Task: estimate the ML-r2SCAN+rVV10 result for amorphous B52P24H24 at 2.915 g/cm³ (remark: a learned potential made the glass).
Answer: energy of formation ΔEf 0.2 eV/atom

Q: What does ML-r2SCAN+rVV10 give for amorphous Ta11In12Ag5Te72 (remark: a learned potential made the glass)?
A: The energy of formation ΔEf is -0.1 eV/atom.

Task: estimate the ML-r2SCAN+rVV10 result for amorphous Cu44Ti39La17 oxide (remark: a learned potential made the glass).
Answer: energy of formation ΔEf -2.7 eV/atom

Q: What does ML-r2SCAN+rVV10 give for a-S-P-Sb (43 at.% P and 4 at.% Sb, balance S) (remark: a learned potential made the glass)?
A: The energy of formation ΔEf is -0.1 eV/atom.